Values estimated by a neural network for known or invented materials:

[ML-r²SCAN+rVV10 with HSE06 band edges] CdSc2S4 in Cmcm, Al_Sc center (remark: further charges may be stable): acceptor level (0/−) above Ev = 2.2 eV
[ML-HSE06] Mg4Se3S in R3m, Ir_S center (remark: further charges may be stable): acceptor level (0/−) above Ev = 2.2 eV
[ML-HSE06] Na3GaP2 in Ibam, Ge_P center (remark: further charges may be stable): acceptor level (0/−) above Ev = 0.8 eV
[ML-r²SCAN+rVV10 with HSE06 band edges] Bi2S3 in R-3m, Sn_Bi center (remark: further charges may be stable): acceptor level (0/−) above Ev = 0.8 eV
[ML-r²SCAN with HSE06 band edges] Ga4CuO7 in Pmn21, Ga_Cu center (remark: further charges may be stable): acceptor level (0/−) above Ev = 3.6 eV
[ML-DD-RSH-CAM] BeCd3Te4 in P-43m, In_Cd center (remark: further charges may be stable): acceptor level (0/−) above Ev = 2.2 eV
[ML-r²SCAN with HSE06 band edges] Sr3VSe5 in Pnma, Va_V center (remark: further charges may be stable): acceptor level (0/−) above Ev = 0.9 eV
[ML-r²SCAN with HSE06 band edges] HfW2O8 in P213, V on W's site (remark: further charges may be stable): acceptor level (0/−) above Ev = 1.8 eV